Surrogate-model predictions

At the surrogate HSE06 level, F on O's site next to Sn on Hf's site in ferroelectric orthorhombic HfO2 shows a binding energy (positive if they attract) (between neutral defects) of 1.17 eV.